Predictions of a model fitted to DFT for possibly hypothetical materials (not calculations):

We ran ML-r2SCAN on Th$_{2}$Zr$_{2}$Co$_{3}$Si$_{7}$ (space group R$\bar{3}$m) and found that its highest magnetic moment on any atom is 0.46 μB.
When TiNi$_{5}$Mg$_{2}$ (space group Pbam) is calculated with ML-r2SCAN, the saturation magnetization is 0.046 T.
We ran ML-r2SCAN on Pt$_{2}$AlMg (space group Cmcm) and found that its resistivity–mean free path product (ρλ) is 13.0 ×10⁻¹⁶ Ω m².
When HgCr$_{2}$S$_{4}$ (space group Fd$\bar{3}$m) is calculated with ML-r2SCAN and HSE06, the ionic dielectric constant is 4.21.
We ran ML-r2SCAN+U shifted to the HSE06 gap on Mg$_{2}$Mn$_{2}$V$_{3}$Fe$_{2}$O$_{14}$ (space group P$\bar{1}$) and found that its static index of refraction (electronic only) is 2.22.
We ran ML-r2SCAN+rVV10 and r2SCAN on MgZn$_{3}$Se$_{4}$ (space group P$\bar{4}$3m) and found that its largest longitudinal component of the piezoelectric stress tensor in any direction is 0.07 C m⁻².
We ran ML-r2SCAN+rVV10 on RbBaAs (space group Pnma) and found that its electron effective mass m$_{e}$* along the c direction is 0.31 m_e.
We ran ML-r2SCAN on Hf$_{2}$Ti$_{12}$VGe$_{8}$ (space group P$\bar{3}$m1) and found that its volume-normalized absorption cross section of a small nanosphere in water (400–700 nm) is 13.8 μm²/μm³.